Estimates, from a fitted model

Columns: ML-estimated hardness H [GPa]; ML-estimated shear modulus [GPa]
SiPd3 is 4.6 59
Al5Ga3O12 [Ia-3d] is 18 116
Ti2Al0.7Sn0.3C is 5.3 108
Rh0.89Os0.08Ir0.0291Ni0.0009P2 is 14 111
Pb0.95Fe0.03Nb1.97Ti0.05Ta0.01O6 is 4.6 50
Y0.72Nb0.28C is 12 98
Pd2Ti is 3.1 54
Cs2Se is 0.40 5.8
Ta3Pt is 8 109
CrCu9As3N10 is 5.6 45.2
Mn0.3Zr0.7C is 23 153
V2.29Cr0.255S0.045Ti0.41O5 is 11 73
AsH2O4Rb is 1.4 12.8
HfIn2Pr is 2.3 37.7
Nb4O25Rb6 is 2.0 14.0
AlAuNi is 3.5 47.6
P3Sr is 4.4 27.1
Zr0.75Hf0.25B1.92 is 20 236
Eu2Hf2O7 is 13 93
Au7Si4 is 3.3 32.2
SmIn4Si2Rh [P4/mmm] is 3.6 39.9
OsSi2 is 14 125
Cr0.94Re0.06 is 7.8 120
CRh3Zr is 5.5 91